Learned estimates of DFT results for materials that may not exist (not calculations):

the a-HfO2/IrY interface was studied in ML-r²SCAN (remark: a learned potential made the glass), where its work of separation W_sep without relaxation equals 3.2 J/m^2.
Within ML-r²SCAN, the a-ZrO2/crystalline Mo3ZrN4 interface, interfacial oxygen 4.5 nm⁻² (remark: a learned potential made the glass) is found to have a work of separation W_sep without relaxation of 4.4 J/m^2.
the a-Al2O3/Mg3Tc interface was studied in ML-r²SCAN (remark: a learned potential made the glass), where its work of separation W_sep without relaxation equals 1.6 J/m^2.
the a-Al2O3/Hf3Ba interface was studied in ML-r²SCAN (remark: a learned potential made the glass), where its work of separation W_sep without relaxation equals 2.2 J/m^2.
Within ML-r²SCAN, the a-Al2O3/crystalline MoZrN2 interface (remark: a learned potential made the glass) is found to have a work of separation W_sep without relaxation of 1.9 J/m^2.
Within ML-r²SCAN, the a-Al2O3/ScZn interface (remark: a learned potential made the glass) is found to have a work of separation W_sep without relaxation of 3.2 J/m^2.
Within ML-r²SCAN, the a-HfSiO4/crystalline Ni3Mo interface (remark: a learned potential made the glass) is found to have a work of separation W_sep without relaxation of 1.4 J/m^2.
Within ML-r²SCAN, crystalline Ta3Zn on amorphous HfO2 with 7 O/nm² between them (remark: a learned potential made the glass) is found to have a work of separation W_sep without relaxation of 2.9 J/m^2.
the a-HfO2/largely disordered Au3Ti interface was studied in ML-r²SCAN (remark: a learned potential made the glass), where its work of separation W_sep without relaxation equals 2.5 J/m^2.
Within ML-r²SCAN, the a-HfO2/NiPd interface (remark: a learned potential made the glass) is found to have a work of separation W_sep without relaxation of 1.6 J/m^2.
the a-HfO2/Al3In interface was studied in ML-r²SCAN (remark: a learned potential made the glass), where its work of separation W_sep without relaxation equals 1.7 J/m^2.
Within ML-r²SCAN, the a-HfO2/crystalline GaAlC2 interface (remark: a learned potential made the glass) is found to have a work of separation W_sep without relaxation of 2.6 J/m^2.